Surrogate-model predictions

Within ML-estimated r2SCAN+rVV10, Ti4O5 (001) grown on Ni3Se2 (10-11) is found to have a work of separation of 1.63 J/m². Within ML-estimated r2SCAN+rVV10, Nb (110) grown on CaGa2As2 (11-20) (remark: this method failed a lab check: work of separation) is found to have a work of separation of 2.5 J/m². Within ML-estimated r2SCAN+rVV10, MnTe (10-10) grown on BaS (100) is found to have a work of separation of 0.34 J/m². Within ML-estimated r2SCAN+rVV10, SrZn2As2 (10-11) grown on CaMg2As2 (10-11) is found to have a work of separation of 1.27 J/m². P-31m Ta2N(0001) on P63mc BeO(0001)A was studied in ML-estimated r2SCAN+rVV10 (remark: this method failed a lab check: work of separation), where its work of separation equals 3.57 J/m². Within ML-estimated r2SCAN+rVV10, Ga2AsP (100) [zincblende (110)] grown on BAs (110) is found to have a work of separation of 1.23 J/m². DyH2 (111) grown on CuGaS2 (101) was studied in ML-estimated r2SCAN+rVV10 (remark: this method failed a lab check: work of separation), where its work of separation equals 1.52 J/m². Within ML-estimated r2SCAN+rVV10, P-6m2 ZrTe(11-20) on Pmmn CuTe(001) is found to have a work of separation of 0.94 J/m². Within ML-estimated r2SCAN+rVV10, Nb (110) grown on CoF2 (100) (remark: this method failed a lab check: work of separation) is found to have a work of separation of 2.55 J/m². TaS2 (0001) grown on NiFe2O4 (100) [spinel (110)] was studied in ML-estimated r2SCAN+rVV10 (remark: this method failed a lab check: work of separation), where its work of separation equals 0.41 J/m². PdHg (111) grown on CuBS2 (101) was studied in ML-estimated r2SCAN+rVV10 (remark: this method failed a lab check: work of separation), where its work of separation equals 1.61 J/m². Within ML-estimated r2SCAN+rVV10, ZrPtGe (001) grown on cubic PbTiO3 (100) (remark: this method failed a lab check: work of separation) is found to have a work of separation of 1.63 J/m².